Estimates, from a fitted model

compound | ML-estimated lattice constant [Å]
Fe1.01Te0.33Se0.67 (P4/nmm, #129) = 3.870
Ni2Ca2RbF9 (R-3m, #166) = 5.446
Nb10Si7 (P63/mcm, #193) = 7.50
Nd0.47Y0.53 (R-3m, #166) = 3.706
CoCaGe (P-62m, #189) = 4.105
Co0.42Ca0.58Cr2O4 (Fd-3m, #227) = 8.68
V0.92Co0.08Ni3 (I4/mmm, #139) = 3.572
Pt2Pr2O7 pyrochlore = 10.29
Mn0.33Mo0.67B2 (P6/mmm, #191) = 3.331
Mn3Cu0.22Sn0.78N0.86 (Pm-3m, #221) = 4.281
Ta3Sn0.97Si0.03 (Pm-3n, #223) = 5.366
Co2Ca (Fd-3m, #227) = 7.21
Mn2BaP2Se8 (R-3, #148) = 8.53
EuSi3Pb (I4mm) = 4.563
Ba0.92Ru1.6Fe2.4Sb12.04 (Im-3, #204) = 9.88
AlMnNa2F7 (P3121, #152) = 7.72
GeW2 (I4/mmm) = 5.859
In0.66Pd0.7701Ni0.1359Au0.434 (Pm-3m, #221) = 4.321
Cu2.06Mn0.5202Zn0.4998Ge0.57Si0.41Se4 (I-4) = 6.223
Ga5Al4La10 (I4/mcm, #140) = 7.96
Li3V0.96Mo0.04P3NO9 (P213, #198) = 9.79
Ge2Os2Tb (I4/mmm) = 4.122
Mg16SrBa2 (R3m, #160) = 10.45
Co6TaP6 (P6/mmm, #191) = 5.670